Task: estimate the ML-HSE06 + spin-orbit coupling result for Si0.875Ge0.125/Si0.25Ge0.75 on Si0.5Ge0.5(001).
Answer: predicted first layer's gap 0.82 eV

Q: What does ML-r2SCAN give for Mg₂InGaO₅ (space group P6₃/mmc, No. 194)?
A: The mean longitudinal polar phonon is 71.0 meV.